Estimates, from a fitted model

Columns: ML-estimated band gap E_g [eV]; ML-estimated dielectric constant ε_∞
KIn0.7Sc0.3Te2O6 (Pnma): 4.0 3.70
Fe2KSbSe6: 1.0 8.0
Bi2MoI2O11: 3.0 5.2
CuTb2RbS4: 2.0 5.5
CeNaSe2: 2.2 4.79
Fe0.119Co0.051ZrS2: 0.9 9.6
Zr0.06Hf0.94Se2: 1.2 8.8
CuLa2O6: 1.2 6.3
Ag0.7Cu1.3NiSe4Sn: 0.9 12.7
MoPr3O6Cl3: 3.0 4.28
La0.8Sm0.2PrCr2O6: 2.9 5.1
Li0.99Ag0.01Br: 7.1 3.09
Al0.08Au0.92I: 1.8 6.5
AgHgTaSe4: 1.2 8.8
Mg2K2Te3: 2.9 4.51
CuZnO2: 1.9 5.5
SrTa0.95Nb0.05O2N: 2.1 6.7
CrS0.75O0.25Br: 1.4 6.2
Mo3Sr3Na4F28: 4.6 2.12
RbAsSrO4: 5.3 2.84
FeZnPO: 0.57 12.0
Si4As3: 1.2 12.9
CrH3 (R-3): 2.4 7.9
SeN: 2.6 5.6
In0.82Ga0.18P0.56Sb0.44: 0.65 12.3
WCdCa2O6 (P21/c): 3.4 4.23
OP15 (P-1): 1.4 8.1
K2Pt0.7Re0.3Br6 (Fm-3m): 1.7 4.09
GaGe12S5: 1.3 10.6
Li3SCl: 5.2 3.45
Cd0.5Co0.5TiO3: 2.3 4.93
ZnTe2H2O8: 3.6 3.47